Values estimated by a neural network for known or invented materials (not simulated directly).

With ML-PBEsol, we obtain for a (10-13) slab of IrLaP (P6_3/mmc) a γ_surf of 1.26 J m-2.
With ML-r2SCAN, we obtain for a (116) slab of In2CuPt2Hf3Sb (I-4m2) a γ_surf of 1.83 J m-2.
Calculations on a (001) slab of Co4MgLa2 (Cmmm) with ML-r2SCAN yield a γ_surf of 0.79 J m-2.
With ML-r2SCAN, we obtain for a (111) slab of AgIrY4 (F-43m) a γ_surf of 1.10 J m-2.
With ML-r2SCAN, we obtain for a (110) slab of Ag2CuHf3 (I-43m) a γ_surf of 1.66 J m-2.
With ML-r2SCAN, we obtain for a (001) slab of RhHg2Th (I4/mmm) a γ_surf of 0.75 J m-2.
With ML-r2SCAN, we obtain for a (101) slab of Ir3DySi2 (Imma) a γ_surf of 1.95 J m-2.
Calculations on a (0001) slab of Co3Ta2Ge (P6_3/mmc) with ML-r2SCAN yield a γ_surf of 2.45 J m-2.